NNi3Y (Pm-3m) by ML-r2SCAN => B_0 178 GPa
a-La0.38Si0.25Al0.25Ta0.12O1.745 by ML-r2SCAN (remark: a learned potential made the glass) => ΔE_form -3.34 eV/atom